These calculated values have been blurred a little, so none is exact

- α-Al2O3 (space group R-3c), Cl-on-O substitution adjacent to the Y_Al substitutional defect: approximate HSE06 (remark: the host may rearrange around Cl_O–Y_Al(-1)) ε(+1/-1) − E_V 7.89 eV